MgAg₆Se (P4/mmm) was studied in ML-DFT-r2SCAN, where its figure of merit ρλ along the optimal transport axis equals 15.0 ×10⁻¹⁶ Ω m².
Sr₂Ni₁₉P₁₀W₃ (Cmm2) was studied in ML-DFT-r2SCAN, where its figure of merit ρλ along the optimal transport axis equals 20.7 ×10⁻¹⁶ Ω m².
Within ML-DFT-r2SCAN, Nb8Al3Si9Ni3Rh (Cm) is found to have a figure of merit ρλ along the optimal transport axis of 27.7 ×10⁻¹⁶ Ω m².
Within ML-DFT-r2SCAN, CaAg₁₁Te (C2/m) is found to have a figure of merit ρλ along the optimal transport axis of 17.5 ×10⁻¹⁶ Ω m².
Within ML-DFT-r2SCAN, YZr₅Cr₂Ag₅ (P6̄2m) is found to have a figure of merit ρλ along the optimal transport axis of 15.1 ×10⁻¹⁶ Ω m².
YCuAs (P6̄2m) was studied in ML-DFT-r2SCAN, where its figure of merit ρλ along the optimal transport axis equals 17.4 ×10⁻¹⁶ Ω m².
Within ML-DFT-r2SCAN, Tb₅Mg₄In₃Ga₃Ge (Cm) is found to have a figure of merit ρλ along the optimal transport axis of 28.5 ×10⁻¹⁶ Ω m².
Within ML-DFT-r2SCAN, MgNiPdCo (I4̄2m) is found to have a figure of merit ρλ along the optimal transport axis of 9.5 ×10⁻¹⁶ Ω m².
Within ML-DFT-r2SCAN, Sr₂CuPtBi (P6₄22) is found to have a figure of merit ρλ along the optimal transport axis of 27.9 ×10⁻¹⁶ Ω m².
Within ML-DFT-r2SCAN, LaBa₄ (I4/m) is found to have a figure of merit ρλ along the optimal transport axis of 33.1 ×10⁻¹⁶ Ω m².
Within ML-DFT-r2SCAN, Sr₂CaScSi₂Ni₅ (Immm) is found to have a figure of merit ρλ along the optimal transport axis of 12.1 ×10⁻¹⁶ Ω m².
BaSc₄Au₄ (I4/m) was studied in ML-DFT-r2SCAN, where its figure of merit ρλ along the optimal transport axis equals 19.1 ×10⁻¹⁶ Ω m².
TaTi₂MnPt₄Au₄ (I4/mmm) was studied in ML-DFT-r2SCAN, where its figure of merit ρλ along the optimal transport axis equals 11.9 ×10⁻¹⁶ Ω m².
Within ML-DFT-r2SCAN, ZrRhSn (P6̄2m) is found to have a figure of merit ρλ along the optimal transport axis of 12.9 ×10⁻¹⁶ Ω m².
Within ML-DFT-r2SCAN, Zr₃SnC₂ (Cmmm) is found to have a figure of merit ρλ along the optimal transport axis of 14.7 ×10⁻¹⁶ Ω m².
Ti2Au2Ir2ZnAl (P-4m2) was studied in ML-DFT-r2SCAN, where its figure of merit ρλ along the optimal transport axis equals 10.8 ×10⁻¹⁶ Ω m².
Li₃Mn₂₃Fe₂Se₃₂ (C2/m) was studied in ML-DFT-r2SCAN, where its figure of merit ρλ along the optimal transport axis equals 52.9 ×10⁻¹⁶ Ω m².
Au4Ga (Fdd2) was studied in ML-DFT-r2SCAN, where its figure of merit ρλ along the optimal transport axis equals 13.4 ×10⁻¹⁶ Ω m².
Within ML-DFT-r2SCAN, YPdAl₃ (I4mm) is found to have a figure of merit ρλ along the optimal transport axis of 12.5 ×10⁻¹⁶ Ω m².
CaSc₄Pd₅ (Pm) was studied in ML-DFT-r2SCAN, where its figure of merit ρλ along the optimal transport axis equals 11.7 ×10⁻¹⁶ Ω m².
MnGe3 (Cmce) was studied in ML-DFT-r2SCAN, where its figure of merit ρλ along the optimal transport axis equals 17.0 ×10⁻¹⁶ Ω m².
Within ML-DFT-r2SCAN, Nb₉As₂S₁₀ (P6̄2m) is found to have a figure of merit ρλ along the optimal transport axis of 32.2 ×10⁻¹⁶ Ω m².
Within ML-DFT-r2SCAN, LaRhAgSn₂ (I4̄m2) is found to have a figure of merit ρλ along the optimal transport axis of 11.3 ×10⁻¹⁶ Ω m².
SrLaNi₂ (Amm2) was studied in ML-DFT-r2SCAN, where its figure of merit ρλ along the optimal transport axis equals 14.7 ×10⁻¹⁶ Ω m².
MgIrGa₂ (Cmcm) was studied in ML-DFT-r2SCAN, where its figure of merit ρλ along the optimal transport axis equals 10.0 ×10⁻¹⁶ Ω m².
Within ML-DFT-r2SCAN, La₁₂Co₅C₁₅ (P6̄2m) is found to have a figure of merit ρλ along the optimal transport axis of 45.8 ×10⁻¹⁶ Ω m².
Y4AsPTe2 (P2/m) was studied in ML-r²SCAN+rVV10, where its figure of merit ρλ along the optimal transport axis equals 18.7 ×10⁻¹⁶ Ω m².
Within ML-DFT-r2SCAN, Eu3Cd3Ni4 (Cmcm) is found to have a figure of merit ρλ along the optimal transport axis of 17.0 ×10⁻¹⁶ Ω m².
Within ML-DFT-r2SCAN, In2Rh3Ge (R-3m) is found to have a figure of merit ρλ along the optimal transport axis of 8.5 ×10⁻¹⁶ Ω m².
VW₂Rh₅Si₂ (P4/mbm) was studied in ML-DFT-r2SCAN, where its figure of merit ρλ along the optimal transport axis equals 10.2 ×10⁻¹⁶ Ω m².
Within ML-DFT-r2SCAN, NiAu₂Cu (P4/mmm) is found to have a figure of merit ρλ along the optimal transport axis of 9.8 ×10⁻¹⁶ Ω m².
Ca₂ZrCu₁₄P₁₀ (Cm) was studied in ML-DFT-r2SCAN, where its figure of merit ρλ along the optimal transport axis equals 26.7 ×10⁻¹⁶ Ω m².